crystal & space group & system & functional & surface energy γ [J/m^2] \\
\hline
Ca2SnS4 & Pnma & (201) surface & ML-r²SCAN+rVV10 & 0.70 \\